Crystal	Symmetry	System	Theory	Remark	Result
Ca4TiAs4	P-1	-	ML-DFT-r2SCAN	-	mean lattice thermal conductivity with one isotope of each element at 300 K by the Boltzmann equation in r2SCAN 2.42 W/(m K)
barium nickel tantalate (Ba3NiTa2O9)	#166	(01-18) face	ML-r²SCAN+U	-	surface energy 1.10 J/m2
NaTa0.25Sb0.75O3/NaSbO3 on LaAl0.75Ga0.25O3(001)	-	-	an ML model of a dielectric-dependent hybrid+SOC	this method failed a lab check	hole barrier from the first layer into the second 0.15 eV
Sr2Mg4CoIr	#38	-	ML-DFT-r2SCAN	-	plasma frequency 2.70 eV
bilayer of HfGaTe	-	-	ML-r²SCAN+rVV10	this method failed a lab check	work of separation 0.413 J/m²
Sc2CuSi3Ge10O30	#136	-	ML-r²SCANh	-	static dielectric constant 14.7
ML ZrSe2 supported on ZrSiTe	-	-	ML-r²SCAN+rVV10	-	unrelaxed work of separation 0.27 J/m²
a-InGaZnOx (In:Ga:Zn = 73:22:5)	-	-	ML-r²SCAN+rVV10	a learned potential made the glass	Young's modulus 109 GPa